A fitted model's guesses for materials that may not exist.

Q: What does ML-HSE06+SOC give for AlAs0.0625P0.9375/GaP on GaP0.6875Sb0.3125(001) (remark: this method failed a lab check)?
A: The conduction band offset E_c(GaP) − E_c(AlAs0.0625P0.9375) is 0.32 eV.

Q: What does ML-DFT-HSE06 give for GeRu3P8 (space group P2/m)?
A: The estimated E_gap is 0.80 eV.

Task: estimate the ML-r²SCAN+rVV10 result for amorphous Al85Ge15 oxide (remark: a learned potential made the glass).
Answer: energy of formation from the elements -2.96 eV atom⁻¹

Q: What does ML-HSE06+SOC give for In0.375Al0.4375Ga0.1875As0.4375Sb0.5625/Al0.875Ga0.125Sb on InP(110) (remark: this method failed a lab check)?
A: The conduction band offset E_c(Al0.875Ga0.125Sb) − E_c(In0.375Al0.4375Ga0.1875As0.4375Sb0.5625) is 0.00 eV.

Task: estimate the ML-DFT-r2SCAN result for Ni2FeCa (space group Cmcm, No. 63).
Answer: intraband plasma frequency 3.53 eV

Q: What does ML-DFT-HSE06 give for a Mg-on-Y substitution (Mg_Y) in VYO4 (space group Cmcm, No. 63) (remark: further charges may be stable)?
A: The E(0/−) - E_VBM is 0.86 eV.

Task: estimate the ML-r²SCAN with HSE06 band edges result for a Ni-on-vanadium substitution (Ni_V) in V2CdO6 (space group C2/m, No. 12) (in the growth limit that most favours this defect) (remark: further charges may be stable).
Answer: formation energy (E_F = E_g/2) 3.74 eV

Task: estimate the ML model of a dielectric-dependent hybrid+SOC result for La0.5Bi0.5Al0.75In0.25O3/Ba0.5Pb0.5Zr0.5Sn0.5O3 on Sr0.5Pb0.5Hf0.5Sn0.5O3(001) (remark: this method failed a lab check).
Answer: valence band offset E_v(La0.5Bi0.5Al0.75In0.25O3) − E_v(Ba0.5Pb0.5Zr0.5Sn0.5O3) -0.02 eV